## Ti5GaSb3 (#193)
ML-DFT-r2SCAN results
elastic shear modulus: 78 GPa

## Pnma CaTiO3(100) on F-43m BeSe(110)
ML-r²SCAN+rVV10 results
remark: this method failed a lab check
W_sep: 1.44 J/m^2